Estimated by a model fitted to DFT

Formula; Symmetry; System; Theory; Remark; Distance of the -1/-3 level below the conduction band [eV]
alpha-Al2O3; R-3c; calcium in place of one aluminum atom beside arsenic in place of one aluminum atom; ML-predicted HSE06; shallow levels aren't counted; 1.73